# Properties predicted by machine learning for known or invented materials (not first-principles results)

monoclinic ZrV<sub>2</sub>O<sub>5</sub> (space group No. 14) was studied in ML-r2SCAN+U, where its spontaneous magnetization equals 0.000 T.
Fr2K2OF2 (space group I4/mmm) was studied in ML-r2SCAN+rVV10, where its electron eff. mass (ab plane) equals 0.40 m_e.
Within ML-DFT-r2SCAN, BaSiSn3S6 (space group Cc, monoclinic) is found to have a mass density of 3.90 g/cm^3.
Within ML-r2SCAN+U, rhombohedral CsKCu<sub>6</sub>O<sub>4</sub> (space group No. 166) is found to have an energy gain of the FM state over the most stable alternative spin configuration of -5 meV per magnetic atom.